Estimates, from a fitted model

# ML-estimated band gap [eV]; ML-estimated melting point [K]; ML-estimated rigidity [GPa]; ML-estimated compression modulus [GPa]; ML-estimated energy of formation [eV/atom]
Sc₀.₅₂In₁.₄₈NiMnO₆ | 1.7 1700 80 200 -2.04
Bi₀.₉₂Ge₀.₀₈PS₄ (Ibca) | 1.8 880 14.5 26 -0.31
BaMnC₂O₅ | 3.8 1200 25.6 60 -2.08
CsLiCr₃O₁₀ | 2.1 720 9.9 20 -1.84
KZn₄As₀.₁₅P₂.₈₅ | 1.4 1300 26.7 46 -0.43
Y2TiCoO6 | 1.9 2100 80 170 -3.22
Cu₂NiGeS₄ | 1.4 1100 30.8 77 -0.44
Cs₂K₀.₁Na₀.₉YI₆ | 3.9 940 6.5 12 -1.72
Mg₃Dy₂As₄S₁₆ | 2.3 1000 17.3 33 -0.89
Mn₀.₉₈Ni₆O₈Zn₀.₀₂ | 2.5 1800 86 180 -1.37
Sn₀.₃₆Ge₀.₆₄Se₂ | 2.0 890 12.6 20 -0.37
LiInS₀.₉₅Te₁.₀₅ | 2.4 1000 13.8 34 -0.88
Cs₂SeBr₄.₅Cl₁.₅ | 2.3 810 6.9 13 -1.15
Ga₇Sb₃As₄ | 0.78 1100 40.4 67 -0.31
Ag₃S₀.₉₅O₀.₀₅Br | 1.1 860 10.7 45 -0.24
Zn₃Ag₂S₄ | 2.4 1300 24.0 63 -0.66
SrSbS2I | 2.0 1000 15.3 30 -1.20
In₀.₉Ga₀.₁N | 1.1 1600 61 130 -0.14
Sr₅Cd(Ga₂Se₅)₃ | 2.6 1200 19.8 39 -1.33
Tl₀.₈In₀.₇₃Sn₀.₂₇Se₂ | 1.7 890 12.9 24 -0.54
TeS₂ | 1.8 570 11.8 16 0.00
AlSc(BiO₃)₂ | 3.3 1600 56 110 -2.42
Li3HoSb2 | 0.52 1400 35.0 46 -0.89
Li₂Ga₂GeSe₅.₅₂S₀.₄₈ (Fdd2) | 2.6 1000 17.8 33 -0.86